Properties predicted by machine learning for real and hypothetical materials

Crystal; Method; Remark; Work of separation [J/m²]
orthorhombic CaNb₂O₄ (011)/rhombohedral BaTiO₃ (112̄0) interface; ML-r²SCAN+rVV10; this method failed a lab check; 1.53
cubic HfRu (110)/hexagonal SrIn₂P₂ (0001) interface; ML-r²SCAN+rVV10; this method failed a lab check; 2.63
cubic HfW₂ (100)/CsCl-type TbMg (100) interface; ML-r²SCAN+rVV10; this method failed a lab check; 3.69
tetragonal FePd (001)/tetragonal ScVO₄ (110) interface, coincidence cell 2; ML-r²SCAN+rVV10; this method failed a lab check; 1.81
P63/mmc GaSe(0001) on Pm-3m BaSnO3(100), fit 3; ML-r²SCAN+rVV10; this method failed a lab check; 0.41
P63mc Ru7B3(11-20) on I41/a BaAu2O4(101); ML-r²SCAN+rVV10; this method failed a lab check; 3.44
antiferroelectric PbZrO₃ (001)/triclinic Mg₂V₂O₇ (001) interface; ML-r²SCAN+rVV10; this method failed a lab check; 1.40
delafossite PtCoO₂ (0001)/cubic NaCl (100) interface, coincidence cell 2; ML-r²SCAN+rVV10; this method failed a lab check; 0.96
cubic ScS (100)/tetragonal Rb₂CaH₄ (001) interface; ML-r²SCAN+rVV10; this method failed a lab check; 0.36
cubic LiBr (110)/cubic Y₃Al₅O₁₂ (110) interface; ML-r²SCAN+rVV10; this method failed a lab check; 1.35
hexagonal WC (101̄1)/cubic BaSnO₃ (100) interface; ML-r²SCAN+rVV10; this method failed a lab check; 3.25
tetragonal SnO₂ (100)/C-type Ho₂O₃ (100) interface; ML-r²SCAN+rVV10; this method failed a lab check; 1.45